formula  symmetry  theory  B0 [GPa]
Ag3AsS4  #31  ML-DFT-r2SCAN  49
Mo2VAlO8  #13  ML-r2SCAN+U  234
SrOMg4  P-6m2  ML-DFT-r2SCAN  43
TiZr5Mg4  P4/mmm  ML-DFT-r2SCAN  71